Machine-learning estimates for real and hypothetical materials (not calculations):

compound	space group	system	method	remark	result
amorphous Tl52Si36Sc12 oxide	-	-	ML-r2SCAN meta-GGA	a learned potential made the glass	predicted gap with tail states 2.81 eV
crystalline Mo3TaC4 on amorphous Al2O3	-	-	ML-r2SCAN meta-GGA	a learned potential made the glass	unrelaxed work of separation 1.02 J/m²
MoTaZr	Imma, orthorhombic	(211)-oriented surface	ML-r2SCAN meta-GGA	-	surface energy 2.54 J/m2
Ba₂MgTe₄	Cmcm, orthorhombic	-	ML-HSE06 hybrid DFT	-	predicted band gap 0.11 eV
Ba₃Cu₄Sb₂	C2/m, monoclinic	-	ML-r2SCAN meta-GGA	-	plasma frequency 2.13 eV
AuPd₂Rh	R3̄m, rhombohedral	-	ML-r2SCAN meta-GGA	-	energy of formation 0.03 eV/atom
indium gallium tin oxide glass (In₀.₆₁Ga₀.₂₃Sn₀.₁₆O₁.₅₈)	-	-	ML-r2SCAN meta-GGA	a learned potential made the glass	static dielectric constant 15.1
BaNbSbO6	P-31c	W on Sb's site	ML-DD-RSH-CAM	further charges may be stable	transition level above valence band (0/-1) 5.46 eV
As₇Sb₂Te₂Tl	I4₁/a, tetragonal	point defect Asᵢ	ML-HSE06 hybrid DFT	further charges may be stable	transition level above valence band (+1/0) 0.60 eV
ordered Hf₂.₅Zr₂.₅Mg₃C₅O₃	R3, rhombohedral	-	ML-r2SCAN meta-GGA	-	shear modulus 137 GPa
Mg2Si5O12	I222	(001) surface	an ML model of the study of adsorption in HSE06+D4 (starting from r2SCAN's structures)	-	adsorption energy of OH by HSE06+D4 1.18 eV
β-Al₀.₂₅Ga₁.₇₅O₃/β-Al₀.₇₅In₀.₅Ga₀.₇₅O₃ heterostructure, (010) orientation, at the in-plane lattice constant of β-In₀.₂₅Ga₁.₇₅O₃	-	-	an ML model of a dielectric-dependent hybrid + spin-orbit coupling	this method failed a lab check	hole barrier from the first layer into the second 0.03 eV
Zn₀.₄₃₇₅Cd₀.₁₈₇₅Mg₀.₃₇₅Se₀.₅₆₂₅Te₀.₄₃₇₅/In₀.₄₃₇₅Ga₀.₅₆₂₅As₀.₅₆₂₅P₀.₄₃₇₅ heterostructure, (001) orientation, at the in-plane lattice constant of InP	-	-	ML-HSE06 + spin-orbit coupling	this method failed a lab check	hole barrier from the first layer into the second -0.46 eV
Cr₃N₅Sm₂	R3̄m, rhombohedral	-	ML-r2SCAN meta-GGA	-	shear modulus 134 GPa
Al₂BaO₄	Ama2, orthorhombic	-	ML-r2SCAN meta-GGA	-	predicted band gap 4.77 eV
S₂Sc₃Ti₂	P4/mmm, tetragonal	(112)-oriented surface	ML-r2SCAN+rVV10	-	surface energy 1.38 J/m2
Ta2B6MoS12	P213	-	ML-DD-r2SCANH with spin-orbit coupling	-	predicted band gap 1.93 eV
amorphous Ge43As22Te35	-	-	ML-r2SCAN+rVV10	a learned potential made the glass	formation energy 0.09 eV/atom
AuGa₈Nb₂₁Ta₄₂Zn₇	P2₁, monoclinic	-	ML-r2SCAN meta-GGA	-	plasma frequency 2.46 eV
Bi₄Pt₄Sr₃	P1̄, triclinic	-	ML-r2SCAN+rVV10	-	energy of formation -0.71 eV/atom
Mo–B glass (88 at.% Mo and 12 at.% B)	-	-	ML-r2SCAN meta-GGA	a learned potential made the glass	density 9.56 g/cm³
amorphous Mo79Y21 oxynitride with 19% N	-	-	ML-r2SCAN meta-GGA	a learned potential made the glass	static dielectric constant 17.6
alumina with a largely disordered AuRu metal gate, interfacial oxygen 7 nm⁻²	-	-	ML-r2SCAN meta-GGA	a learned potential made the glass; this method failed a lab check	effective work function 6.40 eV
thallium (0001) deposited on β-gallia-type gallium oxide (010)	-	-	ML-r2SCAN+rVV10 with HSE06 band edges	-	electron barrier 1.15 eV
ordered Cd₀.₅Hg₀.₅SnGe₂Se₂S₂	Fmm2, orthorhombic	(011)-oriented surface	ML-r2SCAN meta-GGA	-	surface energy 0.24 J/m2
AlCo₆Sc₅	Cmmm, orthorhombic	(100)-oriented surface	ML-r2SCAN meta-GGA	-	adsorption energy of H by r2SCAN -1.16 eV
potassium niobate/Y₀.₅Bi₀.₅Al₀.₂₅Sc₀.₇₅O₃ heterostructure, (001) orientation, at the in-plane lattice constant of NdScO₃	-	-	an ML model of a dielectric-dependent hybrid + spin-orbit coupling	this method failed a lab check	hole barrier from the first layer into the second -0.72 eV
CaCu₂S₂	P3̄m1, trigonal	point defect Li_Ca	ML-r2SCAN with HSE06 band edges	further charges may be stable	transition level above valence band (0/-1) 0.03 eV
BaTe₅Ti₂	Pnma, orthorhombic	point defect Eu_Ba, in the growth that favours it most	ML-r2SCAN with HSE06 band edges	further charges may be stable	formation energy with Fermi level in mid gap 0.07 eV
amorphous W92Sc8 oxide	-	-	ML-r2SCAN with HSE06's shift	a learned potential made the glass; this method failed a lab check	predicted Tauc gap 4.03 eV
Ga₂GeMgO₆	P2/c, monoclinic	-	ML-HSE06 hybrid DFT	-	predicted band gap 4.38 eV
Zn3Sb8Mo2W6Au	R3m	-	ML-r2SCAN meta-GGA	-	bulk modulus 129 GPa